Machine-learning estimates, not calculations

| Formula | Theory | Remark | Work of separation [J/m²] |
|---|---|---|---|
| Mo3Te4 (11-20)/NaCl (100) | ML-estimated r2SCAN+rVV10 | this method failed a lab check: work of separation | 0.16 |
| AuZn (100)/LaN (100) | ML-estimated r2SCAN+rVV10 | this method failed a lab check: work of separation | 1.69 |
| Nb2AlC (10-10)/HfPdSn (110) | ML-estimated r2SCAN+rVV10 | this method failed a lab check: work of separation | 2.46 |
| AuZn (100)/TaO2 (110) | ML-estimated r2SCAN+rVV10 | - | 1.54 |
| YIr2 (110)/Tl (0001) | ML-estimated r2SCAN+rVV10 | - | 2.28 |
| P-3m1 Mg3Sb2(10-11) on Fm-3m Ar(100) | ML-estimated r2SCAN+rVV10 | - | 0.14 |
| Im-3m V(110) on Fm-3m Rb2PbCl6(110) | ML-estimated r2SCAN+rVV10 | this method failed a lab check: work of separation | 2.74 |
| monoclinic MoTe2 (001)/W2C (111) | ML-estimated r2SCAN+rVV10 | - | 1.66 |